Estimates, from a fitted model

# ML-estimated ΔH_f [eV/atom]; ML-estimated Debye temperature [K]; ML-estimated bulk modulus B [gigapascals]; ML-estimated coefficient of thermal conductivity [W m⁻¹ K⁻¹]; ML-estimated volume per atom V₀ [Å³/atom]
Tl2PdCl6: -0.85, 135, 17.9, 0.85, 26.5
EuCoIn3 [Pnma, #62]: -0.37, 200, 60, 7.2, 22.8
CaHBrO: -2.22, 260, 31.2, 2.99, 17.58
LuBr3: -2.12, 136, 17.7, 1.48, 33.2
SmEu3Ag3Ir2: -0.44, 163, 65, 8.3, 24.1
RhAl2: -0.82, 467, 149, 43.8, 14.73
Na8N2O: -0.39, 346, 29.9, 2.58, 19.40
B2Te3: 0.06, 188, 23.2, 6.7, 25.2
H2CoO5Cl: -0.72, 362, 35.8, 2.13, 10.65
LiIO2F2: -1.52, 256, 26.4, 0.86, 13.74
Fe5Pt [I4/mcm, #140]: -0.07, 361, 167, 38.9, 12.83
LuO [Fm-3m, #225]: -3.09, 344, 171, 27.7, 12.91
Te2As2O9: -1.29, 327, 47.9, 3.07, 13.94
Br3HgRb: -1.19, 127, 19.2, 0.382, 34.9
Mn3Al2(GeO4)3: -2.44, 607, 172, 3.92, 10.37
GeMn2O6 [Cc, #9]: -1.87, 639, 172, 10.1, 9.65
BeSb: -0.03, 361, 71, 14.8, 19.03
TiAs11: -0.17, 296, 54, 2.46, 20.8
Sc4TaO2: -1.81, 400, 127, 5.7, 15.91
Al0.1Ga0.9N: -0.81, 638, 200, 32.0, 11.42
Te2S10H4Se: -0.04, 194, 15.2, 0.98, 20.5
GaNi2: -0.36, 364, 174, 27.2, 11.62
ClPSe: -0.42, 167, 14.1, 2.37, 26.4
Cr2SiH4O10: -1.61, 385, 29.7, 2.38, 11.22
Cd5Sb3 [Pnma, #62]: -0.07, 151, 44.8, 0.87, 27.5
Ba9Si3P4O25: -3.26, 356, 79, 1.87, 15.41
SnAs3: -0.03, 229, 47.4, 12.9, 23.3
FeCuGe2O6: -1.66, 436, 102, 4.79, 11.44
RbAlH4: -0.29, 235, 10.1, 2.59, 17.65
Rh3Y: -0.52, 297, 164, 24.4, 16.57
CuGe: 0.00, 330, 102, 53, 15.12
MnCu2: -0.02, 330, 99, 63, 12.99